# Predictions of a model fitted to DFT for materials that may not exist (not calculations)

ML-r2SCAN+rVV10 predicts that Hf3Te4 (space group R-3m) has a −ε′/ε″ (633 nm) of 0.05.